# Values estimated by a neural network for known or invented materials (not first-principles results)

ML-DFT-r2SCAN run on KLaNb4O12 (space group Pmc21, No. 26) (remark: without LO-TO splitting) finished: highest phonon wavenumber at q = 0 (without LO–TO splitting) = 938 cm⁻¹
ML-DFT-r2SCAN run on SrTiF6 (space group Fm-3m) finished: hole effective mass = 9.1 mₑ
ML-DFT-r2SCAN run on ScPSe4 (space group P-1, No. 2), (011) surface finished: IP = 6.12 eV
ML-r²SCAN+rVV10 with HSE06 band edges run on monoclinic ScAl3N4 (010) [wurtzite (11-20)] contacted by monoclinic Pt3Si (110) (remark: this method failed a lab check) finished: Schottky barrier to the conduction band = 2.82 eV
ML-r²SCAN+D3 run on amorphous Se28Ga14S58 (remark: a learned potential made the glass) finished: predicted band gap excluding tail states = 1.49 eV
ML-DFT-r2SCAN run on Fr3Sr4Be2F15 (space group Imm2, No. 44) finished: modulus of rigidity = 22.3 GPa
ML-DFT-r2SCAN run on Ba4SrCaGa2 (space group Cmcm, No. 63) finished: predicted bandgap energy = 0.00 eV
ML-r²SCAN+rVV10 run on I4/mmm SrGa4(112) on Pm-3m PbTiO3(100) (remark: this method failed a lab check) finished: ideal work of separation (W_sep) = 1.17 J/m^2